Machine-learning estimates, not calculations

We ran ML-estimated r2SCAN on mobile interstitial Pt with charge 0 in ZrSiO4 (zircon-type) and found that its diffusion barrier is 0.33 eV.